Machine-learning estimates, not calculations

[estimated r²SCAN+rVV10] Pm-3m MgAu(111) on R-3m KHoS2(0001) (remark: this method failed a lab check: work of separation): W_sep = 0.39 J m⁻²
[estimated r²SCAN+rVV10] Pnma Ni2Si(100) on Pm-3n V3Sb(110): W_sep = 5.18 J m⁻²
[estimated r²SCAN+rVV10] cubic SrPd2 (111)/cubic SiC2N4 (111) interface (remark: this method failed a lab check: work of separation): W_sep = 1.54 J m⁻²
[estimated r²SCAN+rVV10] Ia-3 AgSbF6(100) on Fm-3m RbBr(100): W_sep = 0.51 J m⁻²